Read every value below as a machine-learned estimate of what the stated method would give, not as a calculation or measurement. Some random noise has been added.

Method: estimated HSE06; property: binding energy (drop in energy from two distant neutral defects to one neutral pair); structure: Sb at a site normally held by Ti immediately neighbouring one H atom in place of a host O atom in TiO2 (P42/mnm); value: about 1.6 eV.
Based on estimated r2SCAN+rVV10, the relaxed work of separation (impurity left on the energetically preferred surface) for Al3Sc(111) on NbB(010) (CrB structure) with 1/4 ML of O between them (remark: this method has passed no lab check, and failed one on pairs that react) is estimated at 3.03 J/m2.
For the Ta interstitial at the plane of contact between TaGe2 and Si(110) (remark: an idealized interface), we find the estimated r2SCAN bulk-to-interface transfer energy (dopant energy at the best interface site minus that in the semiconductor) to be -3.12 eV.
For substitutional La on the Ge site next to the F interstitial in germanium, the pair binding energy (neutral charge states, negative if unbound) at the estimated HSE06 level of theory is about 1.99 eV.
Next is the Co interstitial where amorphous Ta0.6Si0.4O2.3 meets Si(001) (remark: an idealized interface; a learned potential made the glass), where estimated r2SCAN puts the solute segregation energy (energy with the dopant at its preferred interface site less that with it in the semiconductor) at -0.42 eV.
When the Ca5Ge3/SiGe(110) interface with one N atom in an interstitial position (remark: an idealized interface) is treated with estimated r2SCAN, the dopant segregation energy (positive if the dopant prefers the semiconductor interior to every interface site) is -2.4 eV.
For reference, the estimated HSE06 interstitial binding energy (relative to the existing neutral cluster and a distant neutral interstitial, positive if bound) for the defect in silicon made by adding an interstitial Hf atom to a single InV defect is about 2.78 eV.
Applied to Mo(110) on ZrO2(101) (tetragonal zirconia structure) with O at a dose of 2.9e14 cm^-2 between them (remark: not checked against measurements), estimated r2SCAN gives the relaxed separation energy per unit area as 1.44 J/m2.
The estimated r2SCAN+rVV10 prediction for the relaxed separation energy per unit area of the Ti(0001)/Al-ended 211 MAX-type Ti2AlC(0001) junction incorporating 1.1e15 atoms/cm² of N (remark: this method has passed no lab check, and failed one on pairs that react) is 1.8 J/m2.
With estimated r2SCAN, the relaxed separation work (lower of the values for leaving the impurity on the film or on the substrate) for Pt(111) on In2O3(11-20) (corundum structure) with H at 2/3 monolayer coverage between them (remark: not checked against measurements) is 0.77 J/m2.
